# Properties predicted by machine learning

formula; space group; functional; predicted energy gap [eV]
ThHfZr₂TeS₁₁; Pm, No. 6; ML-r2SCAN+rVV10; 0.62